Machine-learning estimates, not calculations

{"compound": "Mo₃Ge(100) [Pm-3n] deposited on pentatitanium trisilicide (10-10) [P6₃/mcm]", "method": "estimated r2SCAN+rVV10", "work of separation [J/m²]": 4.33}
{"compound": "silica(10-10) [P3₂21] deposited on lutetium orthovanadate (110) [I4₁/amd]", "method": "estimated r2SCAN+rVV10", "work of separation [J/m²]": 2.05}
{"compound": "Co₂FeAl(110) [Fm-3m] deposited on tantalum(100) [Im-3m]", "method": "estimated r2SCAN+rVV10", "work of separation [J/m²]": 4.23}
{"compound": "Im-3m Na(110) on Pnma ZrPtGe(100)", "method": "estimated r2SCAN+rVV10", "work of separation [J/m²]": 1.62}
{"compound": "titanium(10-10) [P6₃/mmc] deposited on InSbS₃(001) [Pnma]", "method": "estimated r2SCAN+rVV10", "remark": "this method failed a lab check: work of separation", "work of separation [J/m²]": 3.58}
{"compound": "RbNdSe₂(10-11) [R-3m] deposited on lithium fluoride (100) [Fm-3m]", "method": "estimated r2SCAN+rVV10", "work of separation [J/m²]": 0.18}
{"compound": "R-3m PdCoO2(0001) on Pm-3n Mo3Si(100)", "method": "estimated r2SCAN+rVV10", "work of separation [J/m²]": 5.36}
{"compound": "R-3m Cs2O(0001) on R-3m RbSmS2(0001)", "method": "estimated r2SCAN+rVV10", "work of separation [J/m²]": 0.4}
{"compound": "platinum manganese (001) [P4/mmm] deposited on titanium digermanide (111) [Fddd]", "method": "estimated r2SCAN+rVV10", "work of separation [J/m²]": 3.12}
{"compound": "copper(110) [Fm-3m] deposited on niobium-germanium(111) [Pm-3n]", "method": "estimated r2SCAN+rVV10", "work of separation [J/m²]": 3.88}
{"compound": "RbSmO₂(10-14) [R-3m] deposited on cadmium selenide (11-20) [P6₃mc]", "method": "estimated r2SCAN+rVV10", "work of separation [J/m²]": 0.6}
{"compound": "iridium(110) [Fm-3m] deposited on LaMg₂(110) [Fd-3m]", "method": "estimated r2SCAN+rVV10", "work of separation [J/m²]": 4.32}
{"compound": "dinickel silicide (001) [Pnma] deposited on praseodymium(0001) [P6₃/mmc]", "method": "estimated r2SCAN+rVV10", "work of separation [J/m²]": 3.37}
{"compound": "CoPt(100) [P4/mmm] deposited on CuAu₃(111) [Pm-3m]", "method": "estimated r2SCAN+rVV10", "work of separation [J/m²]": 3.12}
{"compound": "Rb₂P₃(001) [Fmmm] deposited on Sr₄P₂O(101) [I4/mmm]", "method": "estimated r2SCAN+rVV10", "work of separation [J/m²]": 0.52}
{"compound": "chrome carbide (001) [Pnma] deposited on zirconium digermanide (010) [Cmcm]", "method": "estimated r2SCAN+rVV10", "work of separation [J/m²]": 4.27}
{"compound": "yttrium monoselenide (100) [Fm-3m] deposited on RbHoSe₂(11-20) [R-3m]", "method": "estimated r2SCAN+rVV10", "remark": "this method failed a lab check: work of separation", "work of separation [J/m²]": 0.77}
{"compound": "trinickel diselenide (10-11) [R32] deposited on scandium antimonide (100) [Fm-3m]", "method": "estimated r2SCAN+rVV10", "work of separation [J/m²]": 1.37}
{"compound": "TbMg(100) [Pm-3m] deposited on CaNb₂O₄(010) [Pbcm]", "method": "estimated r2SCAN+rVV10", "remark": "this method failed a lab check: work of separation", "work of separation [J/m²]": 1.58}
{"compound": "magnesium fluoride (110) [P4₂/mnm] deposited on lithium antimonide (110) [Fm-3m]", "method": "estimated r2SCAN+rVV10", "work of separation [J/m²]": 1.1}
{"compound": "dimolybdenum boride (101) [I4/mcm] deposited on zirconium disilicide (001) [Cmcm]", "method": "estimated r2SCAN+rVV10", "work of separation [J/m²]": 3.97}
{"compound": "indium monosulfide (100) [Pnnm] deposited on rubidium selenide (110) [Fm-3m]", "method": "estimated r2SCAN+rVV10", "work of separation [J/m²]": 0.51}
{"compound": "MgAu(111) [Pm-3m] deposited on Pt₃Si(110) [C2/m]", "method": "estimated r2SCAN+rVV10", "work of separation [J/m²]": 2.63}
{"compound": "bismuth(0001)–disilicon dinitride oxide (110) interface", "method": "estimated r2SCAN+rVV10", "remark": "this method failed its lab check", "work of separation [J/m²]": 0.51}
{"compound": "osmium(0001)–sodium tantalate (001) interface", "method": "estimated r2SCAN+rVV10", "remark": "this method failed a lab check: a work of adhesion's change between two substrates", "work of separation [J/m²]": 1.14}
{"compound": "iron platinum (001) [P4/mmm] deposited on tantalum disilicide (0001) [P6₄22]", "method": "estimated r2SCAN+rVV10", "work of separation [J/m²]": 4.95}
{"compound": "Im-3m W(110) on P63/mmc Ti(10-10)", "method": "estimated r2SCAN+rVV10", "work of separation [J/m²]": 5.82}
{"compound": "R32 Ni3Se2(01-12) on I-42d ZnSnAs2(101)", "method": "estimated r2SCAN+rVV10", "remark": "this method failed a lab check: work of separation", "work of separation [J/m²]": 0.71}
{"compound": "P6/mmm TiB2(10-12) on Cmcm HfSi2(021)", "method": "estimated r2SCAN+rVV10", "work of separation [J/m²]": 2.98}
{"compound": "Fm-3m Ag(110) on Pm-3m SmRh(110)", "method": "estimated r2SCAN+rVV10", "work of separation [J/m²]": 2.26}
{"compound": "nickel antimonide (0001) [P6₃/mmc] deposited on germanium(100) [Fd-3m]", "method": "estimated r2SCAN+rVV10", "remark": "this method failed a lab check: work of separation", "work of separation [J/m²]": 2.82}
{"compound": "HfMo₂(110) [Fd-3m] deposited on lithium chloride (100) [Fm-3m]", "method": "estimated r2SCAN+rVV10", "remark": "this method failed a lab check: work of separation", "work of separation [J/m²]": 0.79}